Surrogate-model predictions

α-Al2O3, nearest-neighbour configuration of the F_i defect and N at a site normally held by O / ML-HSE06 (remark: shallow levels aren't counted) / transition level above valence band (-1/-2): 3.66 eV
bixbyite Sc2O3, Li on Sc's site next to interstitial Li / surrogate HSE06 (remark: shallow levels aren't counted) / (+1/-1) level measured from the valence band maximum: 0.87 eV
hafnon, HfSiO4, complex of cadmium at a silicon site and interstitial fluorine / ML-HSE06 (remark: shallow levels aren't counted) / 0/-1 level relative to the VBM: 1.21 eV
4H-SiC, As_Si-Co_Si complex / estimated HSE06 (remark: shallow levels aren't counted) / ε(+1/0) − E_V: 0.79 eV
monoclinic Ga2O3, Cl on O's site next to W on Ga's site / estimated HSE06 (remark: shallow levels aren't counted) / transition level above valence band (+4/+3): 1.45 eV
SiGe, ordered as zinc blende (the real alloy is random), Sb on the Si sublattice and Cd on the Si sublattice on neighbouring sites / estimated HSE06 (remark: shallow levels aren't counted) / transition level above valence band (0/-1): 0.29 eV
Si-I, Ti_Si substitutional defect immediately neighbouring the H_i defect / ML-predicted HSE06 (remark: shallow levels aren't counted) / transition level above valence band (+1/-1): 0.72 eV
zinc-blende ZnSe, Lu_Zn substitutional defect with F at a site normally held by Se as its nearest neighbour / ML-predicted HSE06 (remark: shallow levels aren't counted) / (+2/0) level measured from the valence band maximum: 1.7 eV
InGaZnO4 (space group P2/m), Ba_Zn-H_i pair, an ordered alloy / ML-HSE06 (remark: shallow levels aren't counted) / ε(+2/+1) referenced to the valence band edge: 0.2 eV
alpha-GaN, Mo_Ga-Si_N complex / surrogate HSE06 (remark: shallow levels aren't counted) / +2/+1 level relative to the VBM: 1.39 eV
ferroelectric orthorhombic HfO2, Zr_Hf-Ni_i complex / estimated HSE06 (remark: shallow levels aren't counted) / position of the +2/+1 level above the VBM: 2.36 eV
A-type La2O3, empty La lattice site in the first coordination shell of Cu on the La sublattice / surrogate HSE06 (remark: shallow levels aren't counted) / transition level for -3/-4 relative to the VBM: 2.04 eV
rock-salt MgO, I on O's site next to N on O's site / surrogate HSE06 (remark: shallow levels aren't counted) / transition level above valence band (+3/+2): 0.59 eV
quartz-type GeO2, S on O's site next to interstitial F / ML-predicted HSE06 (remark: shallow levels aren't counted) / ε(+1/0) above the valence band maximum: 2.83 eV
HfZrO4 (space group Pc), F-on-O substitution paired with S substituting for O at nearest-neighbour distance, an ordered alloy / ML-HSE06 (remark: shallow levels aren't counted) / thermodynamic +3/+1 level above the valence band: 1.95 eV
zircon (ZrSiO4), Mg_Zr-Y_Si complex / ML-HSE06 (remark: shallow levels aren't counted) / -2/-3 ionization level above the VBM: 2.12 eV
zinc-blende BAs, one S atom in place of a host As atom paired with the Fe-on-B substitution at nearest-neighbour distance / ML-predicted HSE06 (remark: shallow levels aren't counted) / +2/0 ionization level above the VBM: 0.05 eV
2H-MoS2, La at a site normally held by Mo directly beside the S interstitial / ML-estimated HSE06 (remark: shallow levels aren't counted) / location of ε(+1/0) above the valence band edge: 0.71 eV
diamond (C), Si_C-Li_i pair / ML-predicted HSE06 (remark: shallow levels aren't counted) / 0/-1 ionization level above the VBM: 4.41 eV
β-Si3N4, nearest-neighbour configuration of substitutional In on the Si site and Be substituting for Si / ML-predicted HSE06 (remark: shallow levels aren't counted) / transition level above valence band (0/-1): 0.73 eV
m-ZrO2, nearest-neighbour pair of a single Re atom replacing Zr and one Li atom in an interstitial position / estimated HSE06 (remark: shallow levels aren't counted) / E(+1/0) − E_VBM: 4.41 eV
zincite (ZnO), single Y atom replacing Zn immediately neighbouring Cr at an interstitial site / ML-estimated HSE06 (remark: shallow levels aren't counted) / +2/+1 level, VBM-referenced: 1.74 eV
α-quartz SiO2 (space group P3221), antimony atom occupying a silicon site beside substitutional arsenic on the oxygen sublattice / estimated HSE06 (remark: shallow levels aren't counted) / +3/+2 level relative to the VBM: 0.68 eV
zinc-blende gallium(III) phosphide, Cr interstitial paired with a vanadium interstitial / ML-estimated HSE06 (remark: shallow levels aren't counted) / (+2/+1) level relative to the valence band maximum: 0.77 eV
wurtzite AlN (space group P63mc), Co_i interstitial beside Li on the Al site / estimated HSE06 (remark: shallow levels aren't counted) / transition level for 0/-1 relative to the VBM: 2.73 eV
cuprite Cu2O, nearest-neighbor pair of a N_O substitution and Ca on the Cu site / surrogate HSE06 (remark: shallow levels aren't counted) / (+1/0) level measured from the valence band maximum: 0.16 eV
zinc-blende GaAs (space group F-43m), single Be interstitial directly beside C substituting for Ga / surrogate HSE06 (remark: shallow levels aren't counted) / position of the 0/-1 level above the VBM: 1.24 eV
bulk hexagonal BN, Mn on B's site next to interstitial Li / ML-HSE06 (remark: shallow levels aren't counted) / ε(+1/0) − E_V: 1.9 eV
diamond-cubic Ge (space group Fd-3m), Te at a Ge site next to a Ge vacancy / estimated HSE06 (remark: shallow levels aren't counted) / (+1/0) level measured from the valence band maximum: 0.02 eV
ZB InP, substitutional silicon on the indium sublattice beside manganese in place of one indium atom / surrogate HSE06 (remark: shallow levels aren't counted) / transition level above valence band (+1/0): 0.23 eV
Si2N2O (space group Cmc21), interstitial F directly beside one I atom in place of a host N atom / estimated HSE06 (remark: shallow levels aren't counted) / energy of the +1/-1 transition above the valence band top: 4.05 eV
zinc-blende AlAs (space group F-43m), B_Al substitutional defect as a nearest neighbour of an empty As lattice site / surrogate HSE06 (remark: shallow levels aren't counted) / position of the +3/+1 level above the VBM: 0.36 eV